Crystal & Symmetry & System & Method & Remark & Result \\
\hline
InNb2Sc3 (10-10) surface & #194 & - & ML-RPBE & - & RPBE adsorption energy of H -1.00 eV \\
Be2N3V & #9 & beryllium vacancy (Vac_Be), in the growth that favours it most & ML-r2SCAN with HSE06 band edges & further charges may be stable & E_form (EF at midgap) 4.14 eV \\